Properties predicted by machine learning for materials that may not exist.

Q: What does ML-r²SCAN give for SiZr7 (P21/c)?
A: The Debye-averaged speed of sound is 2.9 km s⁻¹.

Q: What does ML-r²SCAN give for tetragonal H$_4$RhTi (P4/mmm, #123)?
A: The Debye-averaged speed of sound is 3.4 km s⁻¹.

Task: estimate the ML-r²SCAN result for KBa4Sb3O12 (Im-3m).
Answer: Debye-averaged speed of sound 3.6 km s⁻¹

Q: What does ML-r2SCAN+rVV10 give for monoclinic La$_4$P$_2$SbTe (P2/m, #10)?
A: The Debye-averaged speed of sound is 2.9 km s⁻¹.

Task: estimate the ML-r²SCAN result for monoclinic Mg$_{11}$PdY (C2/m, #12).
Answer: Debye-averaged speed of sound 3.6 km s⁻¹

Task: estimate the ML-r²SCAN result for orthorhombic Au$_2$Mn$_3$ (Pnma, #62).
Answer: Debye-averaged speed of sound 2.3 km s⁻¹

Q: What does ML-r²SCAN give for hexagonal PTa (P$\bar{6}$m2, #187)?
A: The Debye-averaged speed of sound is 3.8 km s⁻¹.

Q: What does ML-r²SCAN give for trigonal Co$_3$La$_2$Sb (P$\bar{3}$m1, #164)?
A: The Debye-averaged speed of sound is 2.2 km s⁻¹.

Task: estimate the ML-r²SCAN result for orthorhombic Li$_6$Na$_3$O$_{13}$PSi$_3$ (Cmc2$_1$, #36).
Answer: Debye-averaged speed of sound 4.8 km s⁻¹

Q: What does ML-r²SCAN give for hexagonal C$_5$HfTi$_5$ (P6/mmm, #191)?
A: The Debye-averaged speed of sound is 5.7 km s⁻¹.

Q: What does ML-r²SCAN give for W4Ir2Zn (C2/m)?
A: The Debye-averaged speed of sound is 3.0 km s⁻¹.

Q: What does ML-r2SCAN+rVV10 give for monoclinic AlCrTe$_4$ (P2/m, #10)?
A: The Debye-averaged speed of sound is 1.6 km s⁻¹.

Task: estimate the ML-r²SCAN result for tetragonal Pd$_4$Sb$_4$Zr$_3$ (I$\bar{4}$2m, #121).
Answer: Debye-averaged speed of sound 2.7 km s⁻¹

Q: What does ML-r²SCAN give for Mg5AgAu2 (Pbam)?
A: The Debye-averaged speed of sound is 2.2 km s⁻¹.

Q: What does ML-r²SCAN give for monoclinic KO$_{12}$P$_4$Y (C2/c, #15)?
A: The Debye-averaged speed of sound is 3.5 km s⁻¹.

Q: What does ML-r²SCAN give for tetragonal LaMnOP (P4/nmm, #129)?
A: The Debye-averaged speed of sound is 3.3 km s⁻¹.

Q: What does ML-r²SCAN give for HfMg5Fe24 (Amm2)?
A: The Debye-averaged speed of sound is 3.1 km s⁻¹.

Task: estimate the ML-r2SCAN+U result for triclinic Mn$_3$NiO$_{12}$Sc$_4$ (P$\bar{1}$, #2).
Answer: Debye-averaged speed of sound 4.7 km s⁻¹

Task: estimate the ML-r2SCAN+U result for rhombohedral AlFe$_8$GaO$_{14}$Sr$_2$ (R3, #146).
Answer: Debye-averaged speed of sound 3.4 km s⁻¹

Task: estimate the ML-r²SCAN result for monoclinic Cu$_3$F$_9$K (P2$_1$/m, #11).
Answer: Debye-averaged speed of sound 2.8 km s⁻¹

Task: estimate the ML-r²SCAN result for PrMo6Se8 (praseodymium molybdenum selenide) (#148).
Answer: Debye-averaged speed of sound 2.6 km s⁻¹

Q: What does ML-r²SCAN give for cubic FeV$_6$Zn (Pm$\bar{3}$, #200)?
A: The Debye-averaged speed of sound is 4.1 km s⁻¹.

Q: What does ML-r²SCAN give for rhombohedral BaGa$_2$Pt$_2$Sr (R$\bar{3}$m, #166)?
A: The Debye-averaged speed of sound is 1.6 km s⁻¹.

Task: estimate the ML-r²SCAN result for orthorhombic B$_2$CoMo (Pmn2$_1$, #31).
Answer: Debye-averaged speed of sound 5.3 km s⁻¹